Neural-network predictions for possibly hypothetical materials (not calculations).

With ML-r2SCAN+rVV10, we obtain for Sr-terminated strontium molybdate(IV) (001) (cubic perovskite structure) covered by CuZn(110) (remark: this method failed a lab check) a work of separation (WoS) of 1.20 J/m2.

With ML-r2SCAN+rVV10, we obtain for Ta-terminated tantalum diboride (0001) (aluminium diboride structure) covered by osmium(0001) (remark: this method failed a lab check) a work of separation (WoS) of 6.41 J/m2.

With ML-r2SCAN+rVV10, we obtain for TiAl(101) on Sn-ended Ti2SnC(0001) (211 MAX structure) (remark: this method failed a lab check) a work of separation (WoS) of 2.68 J/m2.

With ML-r2SCAN+rVV10, we obtain for Au(111) on Mo2B(101) (CuAl2 structure) (remark: this method failed a lab check) a work of separation (WoS) of 3.34 J/m2.